crystal  space group  theory  result
La7P10  #43  ML-r²SCAN  estimated direct band gap deformation potential ∂Eg,dir/∂ln V 1.02 eV
Pr3TiSi19W7N39  #119  ML-r²SCAN  me* (∥ ab) 2.41 m₀